Task: estimate the ML-HSE06 result for amorphous Si79Sc21 oxynitride with 16% N (remark: a learned potential made the glass).
Answer: predicted Eg including tail states 4.65 eV